At the ML-DFT (r2SCAN) level, F2 N3 Th1 Y3 (No. 160) shows a plasma energy ħω_p of 3.49 eV.
At the ML-DFT (r2SCAN) level, Ba1 Ga1 Mg2 (No. 63) shows a G-modulus of 20.5 GPa.
At the ML-hybrid DFT (HSE06) level, the (0001) surface of LaPtNbO6 (P312) (from the bulk band edges) shows an ionisation energy of 4.98 eV.
According to ML-HSE06 with spin-orbit coupling, In4 Ir2 Mg2 Se7 Si2 (No. 2) has a predicted band gap of 0.84 eV.
According to ML-DFT (r2SCAN), the (100) surface of Al2 Cu8 Ge1 (No. 12) has a work function Φ of 4.68 eV.
At the ML-hybrid DFT (HSE06) level, amorphous In13Si8Te79 (remark: a learned potential made the glass) shows a predicted E_gap (excl. tail states) of 1.35 eV.
At the ML-DFT (r2SCAN) level, Nb4 Pd1 Rh1 Zn7 (No. 227) shows a bulk resistivity at room temperature of 81 micro-ohm cm.
At the ML-DFT (r2SCAN) level, amorphous W76Cu24 (remark: a learned potential made the glass) shows a density ρ of 16.53 g cm⁻³.
At the ML-r2SCAN+rVV10 level, Sb(0001) on a TeO2(101) substrate (remark: this method failed a lab check) shows a separation work of 0.26 J m⁻².
At the ML-DFT (r2SCAN) level, amorphous Ge48Ga43Te9 (remark: a learned potential made the glass) shows a static relative permittivity εr of 20.7.
At the ML-DFT (r2SCAN) level, a dilute Ti impurity in Co (No. 225) shows an impurity solution energy relative to its pure element of -0.80 eV.
According to ML-hybrid DFT (HSE06), Ag2Bi2O2SeS (P4mm) has a predicted band gap of 1.21 eV.
At the ML-DFT (r2SCAN) level, the (100) surface of Cl1 Dy1 F2 (No. 11) shows a surface energy σ of 0.37 J m⁻².
According to ML-DFT (r2SCAN), Ca2 O7 V2 (No. 12) has an effective mass of a hole (m*h) of 3.7 m0.
According to an ML model of a dielectric-dependent hybrid+SOC, the BaGe0.5Ti0.5O3–PbTiO3 heterointerface grown on KTaO3(001) (remark: this method failed a lab check) has an Ec(PbTiO3) - Ec(BaTi0.5Ge0.5O3) of -0.86 eV.
At the ML-DFT (r2SCAN) level, As2 Na1 O7 Rb1 Zn1 (No. 14) shows a predicted band gap of 3.88 eV.
At the ML-DFT (r2SCAN) level, Ag1 B7 Nb3 (No. 63) shows an enthalpy of formation of -0.51 eV atom⁻¹.
According to ML-r2SCAN+rVV10 on a learned potential's paths, Al vacancy diffusion in Al1 La1 Sb2 (No. 115) (ion charge: 3, path: the easiest) has an E_mig of 1.02 eV.
At the ML-DFT (r2SCAN) level, In2 Pt9 Zn1 (No. 123) shows a predicted band gap of 0.00 eV.
According to ML-DFT (r2SCAN), Tm2CrS4 (Pca21) has a high-frequency dielectric constant ε∞ (r2SCAN) of 8.2.
At the ML-DFT (r2SCAN) level, a neutral B vacancy (V_{B}) in B1 Dy1 O3 (No. 167) (B-rich conditions) shows an E_form of 10.15 eV.
According to ML-r2SCAN+D3, amorphous As21Sb19Te60 (remark: a learned potential made the glass) has a predicted E_gap (excl. tail states) of 0.94 eV.
At the ML-r2SCAN+rVV10 with HSE06 band edges level, Fm-3m ZrN(100) on I41/a NbO2(100) (remark: this method failed a lab check) shows a ΦBn of 0.44 eV.
At the ML-r2SCAN+rVV10 level, Zn(0001) on a Ti5Si3(10−10) substrate (remark: this method failed a lab check) shows a separation work of 2.32 J m⁻².